Surrogate-model predictions

Within surrogate hybrid DFT (HSE06), a nearest-neighbor Re_{Zr}–B_{Hf} pair in HfZrO4 [Pc, No. 7] (compositionally ordered alloy) is found to have a binding energy E_b for neutral defects (isolated defects minus complex) of 3.04 eV.

Within ML-predicted DFT (r2SCAN), Cd migration by the vacancy mechanism in SnO2 [P42/mnm] (rutile, on Sn's site, paired with a vacancy of Sn, charge -6) is found to have a migration barrier of 2.19 eV.